Machine-learning estimates, not calculations

Calculations on the Zr vacancy beside Lu substituting for Zr in monoclinic ZrO2 with estimated HSE06 yield a pair binding energy for a Fermi level at the host's own trapped hole's level of -0.17 eV.

Calculations on Sr in place of one Hf atom paired with interstitial Fe in monoclinic HfO2 with ML-estimated HSE06 yield a binding energy (positive if they attract) (Sr_Hf(-2) + Fe_i(0) → Sr_Hf–Fe_i(-2)) of 0.35 eV.

Calculations on Ga occupying one Cd site with F substituting for Te as its nearest neighbour in cubic CdTe with ML-HSE06 yield a binding energy for E_F pinned at the valence band's top of -0.15 eV.

Calculations on Y occupying one Si site adjacent to the Re-on-Si substitution in α-quartz SiO2 with ML-estimated HSE06 yield a binding energy for E_F pinned at the conduction band's bottom of -0.35 eV.

With ML-HSE06, we obtain for the first-neighbour pair formed by the K interstitial and O substituting for Se in 2H-WSe2 a binding energy (positive if they attract) (Fermi level at the conduction band's bottom) of 0.11 eV.

Calculations on a complex of C on the B site and substitutional Sn on the B sublattice in h-BN in P63/mmc with surrogate HSE06 yield a binding energy of the neutral pair of 2.01 eV.

Calculations on Nb on the Ga site next to substitutional Y on the Ga sublattice in α-GaN with estimated HSE06 yield an association energy for Nb_Ga(+2) + Y_Ga(0) → Nb_Ga–Y_Ga(+2) of 0.23 eV.

Calculations on substitutional boron on the gallium sublattice paired with the gallium vacancy in monoclinic Ga2O3 with ML-predicted HSE06 yield a binding energy (positive if they attract) (B_Ga(0) + v_Ga(-1) → B_Ga–v_Ga(-1)) of 0.38 eV.

With ML-predicted HSE06, we obtain for Br on N's site next to C on Si's site in β-Si3N4 a binding energy of the complex formed via Br_N(0) + C_Si(0) → Br_N–C_Si(0) of 3.35 eV.

With ML-estimated HSE06, we obtain for the Fe_Al-N_i pair in wurtzite AlN a binding energy of the complex formed via Fe_Al(-1) + N_i(-3) → Fe_Al–N_i(-4) of -0.54 eV.

Calculations on a Li_i interstitial beside interstitial Cr in diamond cubic Si with ML-estimated HSE06 yield a binding energy, neutral complex from neutral partners of 0.34 eV.

With ML-predicted HSE06, we obtain for the In_O-Sn_In complex in InGaZnO4 in P2/m (an ordered alloy) a binding energy of the complex formed via In_O(-1) + Sn_In(+1) → In_O–Sn_In(0) of 0.82 eV.

With ML-estimated HSE06, we obtain for the Y_Si-V_Si pair in hafnon, HfSiO4 a E_B (neutral) of 1.79 eV.

Calculations on Ge on Zr's site next to interstitial K in ZrSiO4 in I41/amd with ML-predicted HSE06 yield a stabilization energy of the pair in Ge_Zr(+1) + K_i(+1) → Ge_Zr–K_i(+2) of 0.17 eV.

Calculations on a single Zn atom replacing Sn with Hf occupying one Sn site as its nearest neighbour in tetragonal rutile SnO2 with ML-HSE06 yield a binding energy for Hf_Sn(0) + Zn_Sn(0) → Hf_Sn–Zn_Sn(0) of 0.52 eV.

Calculations on interstitial F next to a Li_i interstitial in ceria (CeO2) in Fm-3m with surrogate HSE06 yield an energy lowering upon pairing, F_i(-1) + Li_i(+1) → F_i–Li_i(0) of 0.54 eV.

Calculations on a vacant Si site next to a Cr atom at an interstitial site in 4H-SiC with estimated HSE06 yield a binding energy of the complex formed via v_Si(-2) + Cr_i(+1) → v_Si–Cr_i(-1) of 4.74 eV.

Calculations on tin replacing an aluminum atom next to a copper interstitial in α-Al2O3 in R-3c with ML-predicted HSE06 yield a binding energy of the complex formed via Sn_Al(-1) + Cu_i(-1) → Sn_Al–Cu_i(-2) of 0.82 eV.

Calculations on In at a site normally held by Zn next to the Mo-on-Zn substitution in B4 ZnO with surrogate HSE06 yield a neutral-state association energy of -0.18 eV.

With ML-predicted HSE06, we obtain for Li on Ca's site next to a vacancy of Ca in fluorite CaF2 a binding energy associated with Li_Ca(-1) + v_Ca(-2) → Li_Ca–v_Ca(-3) of -0.6 eV.

Calculations on Y occupying one La site and one C atom in place of a host O atom side by side in hexagonal La2O3 in P-3m1 with ML-estimated HSE06 yield a pair binding energy (C_O(-1) + Y_La(0) → C_O–Y_La(-1)) of 0.16 eV.

With ML-estimated HSE06, we obtain for the 1NN complex of Nb substituting for Mo with one Be atom in place of a host Mo atom in molybdenite (MoS2) in P63/mmc a binding energy (positive if they attract) (Be_Mo(0) + Nb_Mo(-1) + h⁺ → Be_Mo–Nb_Mo(0)) of 0.37 eV.

With surrogate HSE06, we obtain for Ag on Mg's site next to interstitial Li in periclase (MgO) a binding energy of the pair in charge state +1 of 0.19 eV.